Crystal & Method & Remark & Work of interfacial separation [J/m²] \\
\hline
tetragonal Pb$_2$ZrTiO$_6$(110) [perovskite (100)]/orthorhombic K$_2$S$_3$(110) stack & ML-r2SCAN+rVV10 & this method failed a lab check & 0.6 \\
C2/m CuAl(001) on P63/mmc BN(0001) & ML-r2SCAN+rVV10 & this method failed a lab check & 0.4 \\
Fm-3m TiN(100) on Cmcm ScGe2(021), fit 4 & ML-r2SCAN+rVV10 & this method failed a lab check & 1.2 \\
R-3 BaSnF6(10-10) on Fm-3m BaS(100) & ML-r2SCAN+rVV10 & this method failed a lab check & 0.5 \\
cubic BP(110)/hexagonal Be(0001) stack & ML-r2SCAN+rVV10 & this method failed a lab check & 2.4 \\
cubic TiIr$_3$(110)/cubic Ca$_2$Ta$_2$O$_7$(110) stack & ML-r2SCAN+rVV10 & this method failed a lab check & 1.4 \\
cubic CaS(100)/trigonal HfS$_2$(0001) stack & ML-r2SCAN+rVV10 & this method failed a lab check & 0.3 \\
Fm-3m ScS(100) on P63/mmc NiSb(10-10), fit 2 & ML-r2SCAN+rVV10 & this method failed a lab check & 1.0 \\
tetragonal TaRu(110)/trigonal La$_2$O$_3$(0001) stack, coincidence cell 2 & ML-r2SCAN+rVV10 & this method failed a lab check & 2.1 \\
hexagonal YSi$_2$(10$\bar{1}$0)/cubic CaTe(100) stack & ML-r2SCAN+rVV10 & this method failed a lab check & 0.5 \\
Pnnm CuSe2(010) on I41/a BaMoO4(001) & ML-r2SCAN+rVV10 & this method failed a lab check & 0.4 \\
cubic LaZn(111)/tetragonal ZrO$_2$(100) stack & ML-r2SCAN+rVV10 & this method failed a lab check & 1.8 \\
rhombohedral Ca$_2$AsI(0001)/hexagonal Ta$_2$AlC(0001) stack & ML-r2SCAN+rVV10 & this method failed a lab check & 1.1 \\
cubic ScPt(110)/hexagonal CuScO$_2$(10$\bar{1}$0) stack & ML-r2SCAN+rVV10 & this method failed a lab check & 1.7 \\
P63mc AlN(10-10) on P21/c TaON(100) & ML-r2SCAN+rVV10 & this method failed a lab check & 2.1 \\
P6/mmm SrPd5(10-10) on Pm-3m SrZrO3(100) & ML-r2SCAN+rVV10 & this method failed a lab check & 1.7 \\
Pm-3m SrTiO3(100) on Fm-3m KI(100) & ML-r2SCAN+rVV10 & this method failed a lab check & 0.5 \\
hexagonal C(0001)/cubic BP(110) stack & ML-r2SCAN+rVV10 & this method failed a lab check & 0.3 \\
orthorhombic ZrPtGe(001)/tetragonal Ca$_4$Sb$_2$O(001) stack & ML-r2SCAN+rVV10 & this method failed a lab check & 1.5 \\
tetragonal WSi$_2$(101)/triclinic In$_4$Sn$_3$O$_{12}$(001) stack & ML-r2SCAN+rVV10 & this method failed a lab check & 2.2 \\
tetragonal Zr$_2$Ni(110)/tetragonal Pr$_2$O$_2$Te(101) stack & ML-r2SCAN+rVV10 & this method failed a lab check & 1.8 \\
cubic Na(110)/rhombohedral Bi$_2$Te$_3$(0001) stack & ML-r2SCAN+rVV10 & this method failed a lab check & 0.8 \\
I-42d AgGaTe2(110) on Pnma GeS(100) & ML-r2SCAN+rVV10 & this method failed a lab check & 0.2 \\
rhombohedral RbSmS$_2$(0001)/tetragonal LuVO$_4$(100) stack & ML-r2SCAN+rVV10 & this method failed a lab check & 0.3 \\